Estimates from a network trained on simulations for possibly hypothetical materials (not first-principles results):

C$_{8}$H$_{12}$NO$_{5}$PS$_{2}$ (#11) / ML-r2SCAN+rVV10 shifted to the HSE06 gap / threshold energy for direct absorption of 1 per micrometer 4.44 eV
IrNi$_{2}$Pd$_{5}$ (#140) / ML-r²SCAN / LSPR quality factor −ε′/ε″ (λ = 633 nm) 0.79